Properties predicted by machine learning:

LaIr₅ deposited on c-BN(110) by ML-r²SCAN with HSE06 band edges (remark: this method failed a lab check) → electron barrier 2.64 eV
ScGa deposited on InP(110) by ML-r²SCAN with HSE06 band edges (remark: this method failed a lab check) → electron barrier 0.13 eV
VPd2 on AlN(000-1) by ML-r²SCAN with HSE06 band edges (remark: this method failed a lab check) → electron barrier 2.69 eV
TiH2 on Ge(001) by ML-r²SCAN with HSE06 band edges (remark: this method failed a lab check) → electron barrier 0.51 eV
LuSi deposited on c-BN(110) by ML-r²SCAN with HSE06 band edges (remark: this method failed a lab check) → electron barrier 2.89 eV
TiN deposited on Si(110), with C segregated at the interface by ML-r²SCAN with HSE06 band edges (remark: this method failed a lab check) → electron barrier 0.49 eV
HfSn on Ge(110) by ML-r²SCAN with HSE06 band edges (remark: this method failed a lab check) → electron barrier 0.49 eV
Zr₃Ir deposited on AlN(0001) by ML-r²SCAN with HSE06 band edges (remark: this method failed a lab check) → electron barrier 2.81 eV
PtIn₂ deposited on AlGaAs₂(110) by ML-r²SCAN with HSE06 band edges (remark: this method failed a lab check) → electron barrier 1.06 eV
MoRh₃ deposited on 6H-SiC(0001̄) by ML-r²SCAN with HSE06 band edges (remark: this method failed a lab check) → electron barrier 1.05 eV
ScRu deposited on Ga₂AsP(001) by ML-r²SCAN with HSE06 band edges (remark: this method failed a lab check) → electron barrier 0.82 eV
CoIn₂ deposited on Si(001) by ML-r²SCAN with HSE06 band edges (remark: this method failed a lab check) → electron barrier 0.56 eV
Nb₄N₅ deposited on CdS(0001) by ML-r²SCAN with HSE06 band edges (remark: this method failed a lab check) → electron barrier 0.09 eV
TiPt₈ deposited on InGaP₂(110) by ML-r²SCAN with HSE06 band edges (remark: this method failed a lab check) → electron barrier 0.85 eV
PdBi₂ deposited on GaN(101̄0) by ML-r²SCAN with HSE06 band edges (remark: this method failed a lab check) → electron barrier 1.22 eV
HfGe2 on Si(110) by ML-r²SCAN with HSE06 band edges (remark: this method failed a lab check) → electron barrier 0.45 eV